Machine-learning estimates, not calculations

rutile germanium(IV) oxide [No. 136], Mn at an interstitial site adjacent to vanadium at an interstitial site; surrogate HSE06 hybrid DFT; E_bind (positive if bound) for Mn_{i}•• + vanadium_{i}•• ⇌ (Mn_{i}–vanadium_{i})••••: -0.6 eV